Learned estimates of DFT results (not first-principles results):

crystal	space group	case	functional	remark	result
triclinic Ta2FeNiSn2	#1	-	ML-DFT-HSE06	-	electronic dielectric constant 21.1
NbZn2Ga	P4/mmm	-	ML-revTPSS	-	formation enthalpy -0.29 eV per atom
hexagonal KVSe2	#194	-	ML-DD-r2SCANH with spin-orbit coupling	-	estimated VBM–CBM gap 1.17 eV
MgZr2Se4	P2/m	-	ML-DFT-r2SCAN	-	Drude plasma frequency 3.39 eV
amorphous W17As63Se20	-	-	ML-r2SCAN+rVV10	a learned potential made the glass	density 6.12 g/cm^3
amorphous Sc–Si–Se (4 at.% Sc, 50 at.% Si and 46 at.% Se)	-	-	ML-r2SCAN with HSE06's shift	a learned potential made the glass; this method failed a lab check	estimated optical band gap (Tauc) 1.90 eV
tetragonal Sr6SbP2	#139	-	ML-DFT-r2SCAN	-	resistivity ρ at 300 K 80 micro-ohm cm
Ti on amorphous ZrO2 with 4.5 O/nm² between them	-	-	ML-DFT-r2SCAN	a learned potential made the glass; this method failed a lab check	effective metal work function 3.61 eV
In0.125Ga0.875As/In0.0625Al0.9375P heterojunction, strained to GaAs (001)	-	-	ML-HSE06 + SOC	this method failed a lab check	valence band offset of the first layer with respect to the second layer 0.94 eV
MnCrGa2Ir3Pd	P4/mmm	-	ML-DFT-r2SCAN	-	rigidity modulus 90 GPa
amorphous Si60La25Al15 oxide	-	-	ML-r2SCAN+rVV10	a learned potential made the glass	density 3.58 g/cm^3
orthorhombic Sr4AlTaO8	#65	-	ML-r2SCAN, quasi-harmonic to first order	-	mean linear thermal expansion coefficient at 300 K from r2SCAN 9.9 ×10⁻⁶ K⁻¹
Fm-3m PbF2(110) on Fm-3m LaN(100), fit 2	-	-	ML-r2SCAN+rVV10	this method failed a lab check	interface separation energy 1.02 J/m²
cubic Cs4Os6O18Cl	#197	-	ML-DFT-HSE06	-	estimated VBM–CBM gap 0.00 eV
hexagonal PuSi2	#191	V_Pu^{0} center, Pu-rich	ML-DFT-r2SCAN	-	defect formation enthalpy ΔHf 3.23 eV
monoclinic Rb3K2TlF6	#12	-	ML-DFT-r2SCAN	-	static dielectric constant κ 8.8
VSn2/AlAs (001) stack	-	-	ML-DFT-r2SCAN	-	specific interfacial energy 0.90 J/m²
amorphous Ti-Zr-O (cation ratio Ti:Zr = 79:21)	-	-	ML-r2SCAN+rVV10	a learned potential made the glass	elastic modulus 128 GPa
PbHfO3/Sr0.5Ca0.5Zr0.25Sn0.75O3 heterojunction, strained to SrHfO3 (001)	-	-	an ML model of a dielectric-dependent hybrid + SOC	this method failed a lab check	valence band offset of the first layer with respect to the second layer 1.40 eV
Ti6RhZn5	Immm	-	ML-DFT-r2SCAN	-	estimated VBM–CBM gap 0.00 eV
monoclinic K3La2YSe6	#12	-	ML-r2SCAN+rVV10	-	rigidity modulus 23.4 GPa
rhombohedral KAlS2	#166	(10-14) facet	ML-DFT-r2SCAN	-	ionisation energy 4.90 eV
orthorhombic BaZnF4 (010)/cubic CaO (100)	-	-	ML-r2SCAN+rVV10 with HSE06 band edges	-	valence band offset of the film with respect to the substrate -3.63 eV
tetragonal LiMg2AgAs2	#122	-	ML-r2SCAN+rVV10	without LO-TO splitting	top zone-centre optical mode 344 cm-1
amorphous TaAlHfOx (Ta:Al:Hf = 57:25:18)	-	-	ML-r2SCAN with HSE06's shift	a learned potential made the glass; this method failed a lab check	estimated optical band gap (Tauc) 4.83 eV
amorphous HfLaSiOx (Hf:La:Si = 57:24:19)	-	-	ML-r2SCAN+rVV10	a learned potential made the glass	density 7.32 g/cm^3
rhombohedral ordered Hf1.5Zr1.5Sb	#155	-	ML-DFT-r2SCAN	-	Drude plasma frequency 3.38 eV
Mo-terminated tungsten carbide-structured MoC (0001)–Na (110) interface	-	-	ML-r2SCAN+rVV10	this method failed a lab check	work of interfacial separation per unit area 1.30 J/m²
tetragonal CrAsO4F	#129	(001) facet, from the bulk band edges	ML-DFT-HSE06	-	ionisation energy 9.33 eV
orthorhombic Nb2B3 (010) deposited on orthorhombic Y3Ge5 (001)	-	-	ML-r2SCAN+rVV10	this method failed a lab check	interface separation energy 3.41 J/m²
monoclinic Mg5HgS6	#15	V_S^{0} center, S-rich	ML-r2SCAN+rVV10	-	defect formation enthalpy ΔHf 2.14 eV
orthorhombic GaSbSe3	#36	paired Ga-on-Se and Se-on-Ga antisites, charge: 0	ML-r2SCAN+rVV10	-	antisite pair formation energy (nearby sites) 3.18 eV